Machine-learning estimates, not calculations

ML-r2SCAN run on α-Al2O3, Se_O bound to a nearest-neighbour O vacancy [0] finished: hopping barrier for long-range diffusion = 4.75 eV
ML-HSE06 run on SiC in P63mc, Na_Si bound to a nearest-neighbour Si vacancy, q = +1, 4H finished: activation energy for migration = 4.87 eV
ML-estimated HSE06 run on monoclinic HfO2 in P21/c, Nb on Hf's site next to interstitial Be (remark: shallow levels aren't counted) finished: -2/-3 charge-state transition energy above the VBM = 5.63 eV